Ba2Br2FH (space group P3221) was studied in ML-r2SCAN+rVV10, where its hole effective mass mp* equals 5.8 m_0.
Within ML-r2SCAN+rVV10, ordered RbAgSe0.5S0.5 (space group Amm2) is found to have a hole effective mass mp* of 1.16 m_0.
AuSCl8 (space group P-1) was studied in ML-r2SCAN+rVV10, where its hole effective mass mp* equals 7.0 m_0.
CdNa2O6S2 (space group R-3m) was studied in ML-DFT-r2SCAN, where its hole effective mass mp* equals 4.6 m_0.
Ga8Gd2Mg8O23 (space group C2/m) was studied in ML-DFT-r2SCAN, where its hole effective mass mp* equals 5.2 m_0.
C14H8Cu2N14 (space group P21/c) was studied in ML-r2SCAN+rVV10, where its hole effective mass mp* equals 10.1 m_0.
Within ML-r2SCAN+rVV10, Br3H13O8S2 (space group C2/c) is found to have a hole effective mass mp* of 10.5 m_0.
Within ML-DFT-r2SCAN, BBiS3 (space group R3m) is found to have a hole effective mass mp* of 0.90 m_0.
Bi4CrO10 (space group P-1) was studied in ML-r2SCAN+U, where its hole effective mass mp* equals 3.6 m_0.
BiF7Xe (space group P21/c) was studied in ML-r2SCAN+rVV10, where its hole effective mass mp* equals 9.9 m_0.
HfO7Si2Sn (space group C2) was studied in ML-DFT-r2SCAN, where its hole effective mass mp* equals 2.98 m_0.
Within ML-r2SCAN+U+rVV10, In6MnO18Ti3Zn2 (space group I4/mmm) is found to have a hole effective mass mp* of 7.4 m_0.
Within ML-r2SCAN+rVV10, C8H6F3BrO6S (space group P-1) is found to have a hole effective mass mp* of 9.9 m_0.
Within ML-r2SCAN+U+rVV10, Cl6CoInK (space group C2) is found to have a hole effective mass mp* of 7.9 m_0.
Ba3Gd2IrO9 (space group P-3m1) was studied in ML-DFT-r2SCAN, where its hole effective mass mp* equals 2.63 m_0.
Ba6Ge3S6Se12Zn4 (space group Cc) was studied in ML-r2SCAN+rVV10, where its hole effective mass mp* equals 2.79 m_0.
C13H14Cl2 (space group P-1) was studied in ML-r2SCAN+rVV10, where its hole effective mass mp* equals 7.0 m_0.
H6IrKSr (space group F-43m) was studied in ML-DFT-r2SCAN, where its hole effective mass mp* equals 36 m_0.
Al2MnSi (space group P21/c) was studied in ML-DFT-r2SCAN, where its hole effective mass mp* equals 1.14 m_0.
Be2Te3Zn (space group Cc) was studied in ML-HSE06 with spin-orbit coupling where it matters, averaged at 300 K, over all directions, where its average hole effective mass (HSE06) equals 0.41 m_0.
Within ML-DFT-HSE06, Pt15Se16V (space group Fmm2) is found to have a hole effective mass mp* of 1.40 m_0.
Within ML-DFT-r2SCAN, LaRhF6 (space group R-3) is found to have a hole effective mass mp* of 18.1 m_0.
Bi2I2SSe (space group Pm) was studied in ML-r2SCAN+rVV10, where its hole effective mass mp* equals 1.42 m_0.
ordered Hg0.5Cd0.5SiAs2 (space group Pc) was studied in ML-DFT-r2SCAN, where its hole effective mass mp* equals 0.37 m_0.
Ga4Se7Sr (space group Pmn21) was studied in ML-DFT-r2SCAN, where its hole effective mass mp* equals 1.45 m_0.
Mn2O12PaV3 (space group P1) was studied in ML-r2SCAN+U, where its hole effective mass mp* equals 5.3 m_0.
Within ML-r2SCAN+rVV10, Bi4S12Sc6Te3 (space group Fmm2) is found to have a hole effective mass mp* of 0.46 m_0.
AsCa2NO3 (space group Pnma) was studied in ML-DFT-r2SCAN, where its hole effective mass mp* equals 1.99 m_0.
Within ML-r2SCAN+rVV10, CuGa5S4Se4 (space group P-42m) is found to have a hole effective mass mp* of 1.37 m_0.
Ba2Cs5Ge2P7 (space group P-1) was studied in ML-r2SCAN+rVV10, where its hole effective mass mp* equals 2.09 m_0.
Rb3Hf2Be2InGe2O14 (space group P-1) was studied in ML-DFT-r2SCAN, where its hole effective mass mp* equals 7.5 m_0.
Within ML-DFT-r2SCAN, B11C12N9 (space group P-6m2) is found to have a hole effective mass mp* of 0.57 m_0.